Estimates, from a fitted model

GdSnIr (ML-estimated atomic volume Ω: 20.8 Å³)